Estimates, from a fitted model

For each compound: ML-estimated dielectric constant; ML-estimated bulk modulus [GPa]; ML-estimated enthalpy of formation from the elements [eV/atom]; ML-estimated volume per atom [Å³ per atom]; ML-estimated band-gap energy [electronvolts]
Ca₀.₂₄Mg₀.₇₆V₂O₆, 9.7 67 -2.59 12.9 2.59
TaAlZrO₆, 23.5 218 -3.42 11.0 4.75
Ga₃AsO₆, 10.3 106 -2.00 12.1 4.33
LiZrSN, 27.5 96 -1.75 14.6 2.57
Na₂Cu₃(SO₃)₄ (No. 2), 6.1 31.7 -1.42 13.4 2.87
Rb₃K(MoO₄)₂, 6.7 26.9 -2.22 19.4 4.76
BaRbF₃, 8.3 38.0 -3.64 22 9.91
Bi₇O₅Cl₁₁, 36.6 39.7 -1.23 22 3.19
BeAlGeO₄(OH), 7.1 137 -2.52 9.1 6.38
SrSnGe3O9, 8.7 104 -2.19 14.2 4.64
Bi₃ScO₆, 35.7 76 -1.85 15.5 2.79
YbGdO₃, 20.8 150 -3.77 13.9 4.27
Si4.008Ge0.05As2.87, 16.2 54 -0.09 21 1.23
P₂NiO₆, 6.0 81 -2.20 11.4 5.00
Cs₂IN₃, 6.2 16.0 -0.61 30 4.75
PbTi0.5Hf0.5O3, 383 100 -2.62 13.4 3.54
CaPH₃O₅, 7.0 51 -2.19 10.3 7.49
Sr₃Nb₂CoO₉ (No. 164), 32.5 150 -2.98 12.8 2.43
Si₀.₀₅Ge₀.₉₅Bi₂O₅ (No. 36), 37.0 75 -1.58 14.4 3.37
K₄SmCl₇, 6.2 16.7 -2.40 31 6.28
CsTmBr₄, 7.0 13.8 -2.19 37 5.26